Output of a DFT surrogate

* tetragonal PbB2Nb2O9 (I4/mmm, No. 139): ML-r2SCAN + SOC spin-orbit-induced spin splitting in the valence band 0.00 meV
* cubic Hf3SiC3N (Pm-3m, No. 221): ML-r2SCAN total DOS at the Fermi energy 0.178 per eV per atom